tetragonal TaV4Ge6 (No. 121)
functional: ML-r2SCAN
small-sphere absorption in water over the 700–1350 nm range: 4.63 μm²/μm³

Zr2NiPtSi2 (Pm)
functional: ML-r²SCAN shifted to the HSE06 gap
ideal solar cell efficiency for a 0.5 μm thick absorber with direct absorption only: 15.0 %

tetragonal P5H9 (No. 107)
functional: ML-r²SCAN+rVV10
cohesive energy per atom: 2.89 eV per atom

tetragonal YMgRhSn2 (No. 129)
functional: ML-r2SCAN
lowest plasmon frequency: 13.8 eV

Nb2In7N (Pc)
functional: ML-r2SCAN
net magnetic moment μ: 0.000 μB per atom

triclinic Al3V3Fe5S4O31 (No. 2)
functional: ML-r²SCAN+U
vibrational free energy at 1000 K: -153 meV per atom

Ra3Al2B4O12 (Cmce), (110) surface
functional: ML-r2SCAN
predicted forbidden gap width at the crystal surface: 4.15 eV

orthorhombic ordered Mg0.25Zn0.75Te (No. 31)
functional: ML-HSE06
predicted energy gap including spin-orbit interaction: 2.22 eV

P42/mnm SnO2(110) on Ia-3 In2O3(110)
functional: ML-r²SCAN+rVV10 with HSE06 band edges
ΔE_c (SnO2 relative to In2O3): -0.24 eV

orthorhombic HfCoMnPt (No. 47)
functional: ML-r2SCAN
unscreened plasma energy (minimum over polarisation directions): 3.67 eV

triclinic La2Ni4P4OsO19 (No. 2)
functional: ML-r2SCAN
transverse acoustic velocity: 3.10 km s⁻¹

cubic CaSc2O4 (calcium scandate) (No. 227)
functional: ML-r²SCAN+SOC
valence-band spin-splitting strength α_v: 0.0000 eV Å

tetragonal Sc15Ta4Fe2N9 (No. 123)
functional: ML-r2SCAN
−ε_1/ε_2 at 633 nm: 0.02

monoclinic Rb3CuO3 (No. 14)
functional: ML-r²SCAN+U
energy gain of the FM state over the most stable alternative spin configuration: -3 meV per magnetic atom

monoclinic Al2SnO4 (No. 12)
functional: ML-r2SCAN
vibrational free energy at 600 K: -27 meV per atom

tetragonal Ta5Tc (No. 82)
functional: ML-r2SCAN
reflectivity (650 nm): 55.0 %

Ti3CuRh5 (Cm)
functional: ML-r2SCAN
Young's modulus (Y): 188 GPa

Cu3MgRh2O6 (P31m)
functional: ML-r2SCAN
E_ZPE: 66.0 meV per atom

rhombohedral Ba2HfIrO6 (No. 166)
functional: ML-r2SCAN
spin polarization of the current: -100 %

monoclinic Sc6InGe2S3 (No. 12)
functional: ML-r2SCAN
interband contribution to ε_2 at 0.5 eV: 34.1

CaZr4S8 (C2/m)
functional: ML-r2SCAN
incompressibility K: 40 GPa

tetragonal Ba4HfMn3O12 (No. 107)
functional: ML-r2SCAN
c-axis electron effective mass: 6.7 m_0

tetragonal V3Au5 (No. 123)
functional: ML-r2SCAN
bandwidth of hyperbolic dispersion: 0.000 eV

monoclinic C9H8Cl2O (No. 14)
functional: ML-r²SCAN+SOC
SOC-induced spin-splitting parameter α (conduction band): 0.0000 eV Å